A fitted model's guesses

BSiSe3 [P-31m], interstitial P
functional: an ML model of the study of a defect (r2SCAN+rVV10, against HSE06's band edges)
remark: further charges may be stable
E<sub>f</sub>(defect) at E<sub>F</sub> = (E<sub>V</sub> + E<sub>C</sub>)/2 for the most favorable chemical potentials: 2.49 eV

SrAg2SiS4 [I-42m], interstitial H, in the growth that favours it most
functional: ML-r2SCAN+rVV10 with HSE06 band edges
remark: further charges may be stable
midgap formation energy: 1.59 eV

hexagonal Li<sub>3</sub>Ga<sub>7</sub>Ge<sub>6</sub>N<sub>16</sub> [P6<sub>3</sub>, hexagonal], Au on the N site
functional: an ML model of the study of a defect (r2SCAN, against HSE06's band edges, with one trapped carrier's self-interaction removed)
remark: further charges may be stable
E<sub>f</sub>(defect) at E<sub>F</sub> = (E<sub>V</sub> + E<sub>C</sub>)/2 for the most favorable chemical potentials: 3.85 eV

orthorhombic Sr<sub>4</sub>Mg<sub>6</sub>ZrTeS<sub>11</sub> [Cmcm, orthorhombic], Al on the Mg site, at the chemical potential limit most favorable to the defect
functional: ML-r2SCAN with HSE06 band edges
remark: further charges may be stable
midgap formation energy: -0.14 eV

Ca<sub>3</sub>Ga<sub>2</sub>Si<sub>3</sub>O<sub>12</sub> garnet, Si on the Ga site, at the chemical potential limit most favorable to the defect
functional: ML-r2SCAN with HSE06 band edges
remark: further charges may be stable
midgap formation energy: 0.33 eV

trigonal LiRaPO<sub>4</sub> [P31c, trigonal], Pr on the P site, at the chemical potential limit most favorable to the defect
functional: ML-r2SCAN with HSE06 band edges
remark: further charges may be stable
midgap formation energy: 3.41 eV

monoclinic RbAuSiS<sub>3</sub> [C2/m, monoclinic], Si vacancy, at the chemical potential limit most favorable to the defect
functional: ML-r2SCAN+rVV10 with HSE06 band edges
remark: further charges may be stable
midgap formation energy: 1.83 eV

triclinic Y<sub>4</sub>As<sub>2</sub>S<sub>11</sub> [P-1, triclinic], N on the S site, at the chemical potential limit most favorable to the defect
functional: ML-r2SCAN with HSE06 band edges
remark: further charges may be stable
midgap formation energy: 2.71 eV

polar orthorhombic zirconia, Li at an interstitial site
functional: an ML model of the study of a defect (r2SCAN, against HSE06's band edges, with one trapped carrier's self-interaction removed)
remark: further charges may be stable
E<sub>f</sub>(defect) at E<sub>F</sub> = (E<sub>V</sub> + E<sub>C</sub>)/2 for the most favorable chemical potentials: -0.11 eV

hexagonal Ca<sub>2</sub>CuZn<sub>2</sub>N<sub>3</sub> (calcium copper zinc nitride) [P6<sub>3</sub>/mmc, hexagonal], Zn on the Cu site, at the chemical potential limit most favorable to the defect
functional: ML-r2SCAN with HSE06 band edges
remark: further charges may be stable
midgap formation energy: 0.89 eV

rhombohedral ZnGaPS [R3m, rhombohedral], Si on the Ga site
functional: an ML model of the study of a defect (r2SCAN, against HSE06's band edges)
remark: further charges may be stable
E<sub>f</sub>(defect) at E<sub>F</sub> = (E<sub>V</sub> + E<sub>C</sub>)/2 for the most favorable chemical potentials: 0.22 eV

MgZnO2 [P3m1], Pm on Mg's site, in the growth that favours it most
functional: ML-r2SCAN with HSE06 band edges
remark: further charges may be stable
midgap formation energy: 0.10 eV